At the ML-r2SCAN+rVV10 with HSE06 band edges level, P4/mmm MnIr(110) on P3121 GaPO4(10-10) (remark: this method failed a lab check) shows a Φ_Bn of 1.0 eV.

At the ML-DFT-r2SCAN level, a-Fe0.43Hf0.14Ta0.09B0.34 (remark: a learned potential made the glass; the modulus is about 15% above a fully relaxed glass's) shows an elastic modulus of 190 GPa.

According to ML-DFT-r2SCAN, Ti2CuPt3 (#26) has a plasma energy ħω_p of 2.9 eV.

According to ML-r2SCAN+rVV10, melt-quenched amorphous Al0.72Ge0.1Ga0.09In0.09O1.55 (remark: a learned potential made the glass) has an elastic modulus of 144 GPa.